According to ML-r²SCAN+rVV10, a scheelite CaWO$_{4}$(001)/tetragonal HfO$_{2}$(001) junction (remark: this method failed a lab check) has an ideal work of separation (W$_{sep}$) of 2.06 J m-2.
At the ML-DFT (PBEsol) level, orthorhombic YAg$_{6}$Zn$_{6}$ (Immm, orthorhombic) shows a shear modulus of 34.8 GPa.
According to ML-r²SCAN with HSE06 band edges, InAlP$_{2}$(001) covered by V$_{5}$Si$_{3}$ (remark: this method failed a lab check) has an E$_{c}$ − E$_{F}$ at the interface of 1.05 eV.
According to ML-HSE06 hybrid DFT, triclinic Pb$_{2}$AcBr$_{2}$F$_{5}$ (P-1, triclinic) has a predicted E$_{g}$ of 4.51 eV.
At the ML-r²SCAN+rVV10 with HSE06 band edges level, monolayer Bi2Se3 on ZrSiS (remark: this method failed a lab check) shows an E$_{c}$ − E$_{F}$ at the interface of -0.51 eV.
According to ML-r2SCAN meta-GGA, B-doped Ta at 700 K has an intergranular segregation free energy of -2.59 eV.
At the ML-r2SCAN meta-GGA level, Si(100) covered by YRh$_{5}$, with interfacial H shows an interfacial energy of -2.89 J m-2.
At the ML-r2SCAN meta-GGA level, tetragonal CrIn$_{3}$NiS$_{6}$ (I-42d, tetragonal) shows a plasma frequency of 0.53 eV.
At the ML-r2SCAN meta-GGA level, orthorhombic Ti$_{2}$VN$_{3}$ (Immm, orthorhombic) shows a bulk modulus K of 282 GPa.
According to ML-r2SCAN meta-GGA, Ba3La6Cu4Ni2N9 (Cm) has a shear modulus of 41.5 GPa.
According to ML-r2SCAN meta-GGA, Sc5Au (C2/m) has a shear modulus of 36.1 GPa.
According to ML-HSE06 hybrid DFT, LiCrHfSe4 (P2/m) has a predicted E$_{g}$ of 1.22 eV.
At the ML-r2SCAN meta-GGA level, cubic NbV$_{4}$Rh (F-43m, cubic) shows an enthalpy of formation of -0.21 eV atom⁻¹.
According to ML-r2SCAN meta-GGA, Li4Hf3O8 (R-3m) has a CBM effective mass of 0.86 m_e.
According to ML-r²SCAN with hybrid band edges, amorphous MgSrO2 on monolayer MoS2 (remark: a learned potential made the glass; this method failed a lab check) has a conduction band offset (CBO, barrier for electrons) of 3.25 eV.
According to ML-r²SCAN and HSE06, triclinic Y$_{5}$Sc$_{3}$O$_{12}$ (P1, triclinic) has a high-frequency relative permittivity of 3.70.
At the ML-r²SCAN with HSE06's shift level, a-Se-Sb (39 at.% Sb, balance Se) (remark: a learned potential made the glass; this method failed a lab check) shows a predicted Tauc gap energy E$_{T}$ of 1.37 eV.
According to ML-HSE06 + spin-orbit coupling, the In$_{0.3125}$Al$_{0.6875}$N/In$_{0.1875}$Al$_{0.0625}$Ga$_{0.75}$N interface, (0001) orientation, at the in-plane lattice constant of In$_{0.125}$Ga$_{0.875}$N (remark: this method failed a lab check) has a VBO (In$_{0.3125}$Al$_{0.6875}$N − In$_{0.1875}$Al$_{0.0625}$Ga$_{0.75}$N) of -0.18 eV.
According to ML-r²SCAN+rVV10, SrO(110) with a Bi(0001) overlayer (remark: this method failed a lab check) has a separation work of 0.73 J m-2.
According to ML-r²SCAN and HSE06, Ba2Ir(OH)8 (P21/c) has a high-frequency relative permittivity of 3.03.
At the ML-r2SCAN meta-GGA level, a neutral N-site vacancy (VN) in monoclinic Mn$_{2}$HfN$_{3}$ (C2/m, monoclinic) (N-rich) shows a formation energy E$_{f}$ of 1.25 eV.
At the ML-r2SCAN meta-GGA level, Sc7TiInRu7 (R3m) shows a predicted E$_{g}$ of 0.00 eV.
According to ML-r2SCAN meta-GGA, the (01-12) surface of RbBiS2 (R-3m) has an ionisation energy of 4.68 eV.
At the ML-r²SCAN+rVV10 level, a tetragonal Bi$_{2}$OS$_{2}$(001)/C15 YRh$_{2}$(111) junction (remark: this method failed a lab check) shows an ideal work of separation (W$_{sep}$) of 2.44 J m-2.
According to ML-r²SCAN+rVV10, S and Ag on each other's sites in AgFe2S3 (P21/c) (charge: 0) has a close anti-site pair energy of 2.58 eV.
According to ML-r²SCAN+U, orthorhombic NH$_{4}$CuF$_{3}$ (Fdd2, orthorhombic) has a hole effective mass m$_{h}$* of 6.1 m_e.
According to ML-r2SCAN meta-GGA, amorphous In39B34Ga27 oxide (remark: a learned potential made the glass) has a static relative permittivity ε$_{r}$ of 10.8.
At the ML-r²SCAN+D3 level, a-Se-Ge-Sb-As (29 at.% Ge, 11 at.% Sb and 8 at.% As, balance Se) (remark: a learned potential made the glass) shows an E$_{form}$ of -0.12 eV atom⁻¹.
According to ML-r2SCAN meta-GGA, β-Ga$_{2}$O$_{3}$(-201) covered by La$_{5}$Si$_{3}$ has an interfacial energy of -4.27 J m-2.
At the ML-r²SCAN+rVV10 level, In(101) on KBr(110) (rock salt structure) (remark: this method failed a lab check) shows a separation work of 0.29 J m-2.
According to ML-r2SCAN meta-GGA, a (21-30) slab of YMn6Ga2Sn4 (P6/mmm, No. 191) has a WF of 4.00 eV.
According to ML-HSE06 hybrid DFT, Br on Se's site in Ga2Se3 (Cc) (remark: further charges may be stable) has a (+1/0) defect level above the top of the valence band of 1.79 eV.